Estimates for ideal, clean interfaces

At the ML-estimated r2SCAN+rVV10 level, Mo2N(001) [I41/amd] deposited on KNdTe2(10-14) [R-3m] (remark: this method failed a lab check: work of separation) shows an interfacial work of separation of 1.16 J/m².

At the ML-estimated r2SCAN+rVV10 level, CsBr(110) [Pm-3m] deposited on ZnP2(001) [P43212] shows an interfacial work of separation of 0.3 J/m².

According to ML-estimated r2SCAN+rVV10, a Co(0001) coating on NbSi2(11−21) (remark: this method has passed no lab check, and failed one on pairs that react) has an interfacial work of separation of 4.14 J/m².

At the ML-estimated r2SCAN+rVV10 level, MoO2(100) [P42/mnm] deposited on TaSb2(10-1) [C2/m] shows an interfacial work of separation of 0.56 J/m².

At the ML-estimated r2SCAN+rVV10 level, R-3 ScCl3(0001) on P63/mmc WSe2(0001) shows an interfacial work of separation of 0.22 J/m².

At the ML-estimated r2SCAN+rVV10 level, Ag(111) [Fm-3m] deposited on TiGa3(112) [I4/mmm] shows an interfacial work of separation of 1.99 J/m².

At the ML-estimated r2SCAN+rVV10 level, RbN3(001) [I4/mcm] deposited on CuI(110) [F-43m] shows an interfacial work of separation of 0.46 J/m².

At the ML-estimated r2SCAN+rVV10 level, Au(100) [Fm-3m] deposited on PtCoO2(01-12) [R-3m] shows an interfacial work of separation of 1.77 J/m².

At the ML-estimated r2SCAN+rVV10 level, I4/mmm Gd2BiO2(001) on Pm-3m YbIn(110) shows an interfacial work of separation of 1.65 J/m².

At the ML-estimated r2SCAN+rVV10 level, F-43m GaP(100) on I-4 Cu2ZnSnS4(001) shows an interfacial work of separation of 1.55 J/m².

According to ML-estimated r2SCAN+rVV10, P6222 NbSi2(10-10) on P-3m1 La2O3(0001) (remark: this method failed a lab check: work of separation) has an interfacial work of separation of 1.53 J/m².

At the ML-estimated r2SCAN+rVV10 level, HfSi2(010) [Cmcm] deposited on Ni2Si(001) [Pnma] shows an interfacial work of separation of 4.32 J/m².

According to ML-estimated r2SCAN+rVV10, CoSn(10-10) [P6/mmm] deposited on Ta5N6(10-10) [P63/mcm] has an interfacial work of separation of 3.25 J/m².

According to ML-estimated r2SCAN+rVV10, NbB(010) [Cmcm] deposited on YPtSb(110) [F-43m] (remark: this method failed a lab check: work of separation) has an interfacial work of separation of 2.95 J/m².

According to ML-estimated r2SCAN+rVV10, ScNi2(111) [Fd-3m] deposited on LaSF(001) [P4/nmm] (remark: this method failed a lab check: work of separation) has an interfacial work of separation of 1.77 J/m².

At the ML-estimated r2SCAN+rVV10 level, LaCuO3(11-20) [R-3c] deposited on AgScO2(0001) [R-3m] (remark: this method failed a lab check: work of separation) shows an interfacial work of separation of 1.35 J/m².

At the ML-estimated r2SCAN+rVV10 level, TiRu(110) [Pm-3m] deposited on CoB(001) [Pnma] shows an interfacial work of separation of 4.63 J/m².

According to ML-estimated r2SCAN+rVV10, Ca(111) on WSi2(001) (molybdenum disilicide structure) (remark: this method has passed no lab check, and failed one on pairs that react) has an interfacial work of separation of 2.82 J/m².

According to ML-estimated r2SCAN+rVV10, Cu(100) [Fm-3m] deposited on BaTiF6(01-12) [R-3m] (remark: this method failed a lab check: work of separation) has an interfacial work of separation of 0.47 J/m².

According to ML-estimated r2SCAN+rVV10, Mo3B2(100) [P4/mbm] deposited on Ba2PbO4(112) [I4/mmm] (remark: this method failed a lab check: work of separation) has an interfacial work of separation of 3.32 J/m².

According to ML-estimated r2SCAN+rVV10, K3As(10-11) [P63/mmc] deposited on BaSiO3(001) [P212121] has an interfacial work of separation of 0.46 J/m².

According to ML-estimated r2SCAN+rVV10, Fm-3m Rh(110) on Pnma GdScO3(001) (remark: this method failed a lab check: work of separation) has an interfacial work of separation of 2.22 J/m².

At the ML-estimated r2SCAN+rVV10 level, Zr3O(11-23) [R-3c] deposited on Ba2PbO4(001) [I4/mmm] (remark: this method failed a lab check: work of separation) shows an interfacial work of separation of 3.48 J/m².

At the ML-estimated r2SCAN+rVV10 level, NbC(100) [Fm-3m] deposited on Ti(10-10) [P63/mmc] shows an interfacial work of separation of 3.67 J/m².